Estimates for ideal, clean interfaces

Within surrogate r2SCAN+rVV10, a face-centered cubic Pb(100)/cubic GaAs(100) junction (remark: this method failed a lab check: work of separation) is found to have an ideal work of separation of 0.85 J m-2.
Fm-3m Ni(100) on P21/m Nb2Se3(10-1) was studied in surrogate r2SCAN+rVV10, where its ideal work of separation equals 1.92 J m-2.